Machine-learning estimates, not calculations

{"compound": "baddeleyite-type HfO2", "system": "Mn_Hf-Si_Hf complex", "method": "surrogate HSE06", "remark": "shallow levels aren't counted", "transition level above valence band (-3/-4) [eV]": 5.46}
{"compound": "4H-SiC", "system": "vanadium substitutional on Si complexed with a Sn substitutional on C", "method": "surrogate HSE", "remark": "shallow levels aren't counted", "double donor level (+2/+1) above E_v [eV]": 0.32}